According to ML-r2SCAN+rVV10, amorphous Si38Li28Al22B12 oxide (remark: a learned potential made the glass) has a Young's modulus of 70 GPa.

At the ML-r2SCAN+rVV10 level, melt-quenched amorphous Si0.59B0.26Al0.15O1.795 (remark: a learned potential made the glass) shows a Young's modulus of 57 GPa.